{"formula": "a-SiO2/(Ac,Y)Ox/a-HfO2 (Ac:Y = 50:50 in the interlayer)", "xc": "ML-r2SCAN", "remark": "a learned potential made the glass; this method failed a lab check; the HfO2 is largely crystalline", "threshold-voltage change (ΔVTH) [V]": -0.519}
{"formula": "monolayer InSe in contact with Mo(111)", "xc": "ML-r2SCAN+rVV10", "unrelaxed interfacial cleavage energy [J/m2]": 4.24}
{"formula": "Pt6InVLa", "sg": "P-3m1", "xc": "ML-r2SCAN", "shear modulus μ [GPa]": 60}
{"formula": "InLa7O12 (10-14) surface", "sg": "R-3", "xc": "ML-r2SCAN", "surface formation energy [J/m2]": 0.88}
{"formula": "NaGa2(PO4)2(OH)·4H2O", "sg": "Pba2", "xc": "ML-r2SCAN+rVV10", "average electron effective mass [m_e]": 0.49}
{"formula": "Na3BrCl2", "sg": "P-3m1", "xc": "ML-HSE06", "estimated energy band gap [eV]": 5.75}
{"formula": "SnCoTcTi", "sg": "F-43m", "xc": "ML-r2SCANh", "estimated energy band gap [eV]": 0.42}
{"formula": "MgS0.375Se0.3125Te0.3125/MgSe0.9375Te0.0625 on Zn0.5Cd0.5Se(001)", "xc": "ML-HSE06 + SOC", "remark": "this method failed a lab check", "hole barrier from MgS0.375Se0.3125Te0.3125 into MgSe0.9375Te0.0625 [eV]": 0.45}
{"formula": "Ta in Al at 650 K", "xc": "ML-r2SCAN", "Gibbs energy of GB segregation [eV]": -0.31}
{"formula": "YLa3Te6", "sg": "R3", "xc": "ML-r2SCAN+rVV10", "shear modulus μ [GPa]": 11.8}
{"formula": "Fd-3m MgAl2O4(110) on Fm-3m ZrO2(110)", "xc": "ML-r2SCAN+rVV10 with HSE06 band edges", "hole barrier from MgAl2O4 into ZrO2 [eV]": -0.66}
{"formula": "Fddd Ag2SO4(111) on Fm-3m Li2O(111)", "xc": "ML-r2SCAN+rVV10 with HSE06 band edges", "hole barrier from Ag2SO4 into Li2O [eV]": -0.23}